Machine-learning estimates, not calculations

Task: estimate the estimated HSE result for Ni in an interstitial position next to Be in an interstitial position (Ni(i)–Be(i)) in baddeleyite-type HfO2 (remark: shallow levels aren't counted).
Answer: transition level above valence band (+4/+3) 1.86 eV